Q: What does ML-DFT (r2SCAN) give for CsIrPtSi2 in I-4m2?
A: The formation energy from the elements is -0.58 eV per atom.

Q: What does ML-DFT (r2SCAN) give for a neutral Zr vacancy in La5Zr2Ni4Pb in R-3m (Zr-rich)?
A: The defect formation enthalpy ΔH_f is 1.95 eV.

Task: estimate the ML-r2SCAN+rVV10 with HSE06 band edges result for KCl (110) deposited on ZnSnAs2 (110).
Answer: valence-band offset (KCl minus ZnSnAs2) -3.71 eV

Task: estimate the ML-r2SCAN with HSE06 band edges result for a N vacancy in KZr2N3 in I4/mmm (remark: further charges may be stable).
Answer: (0/1+) CTL above the VBM 2.24 eV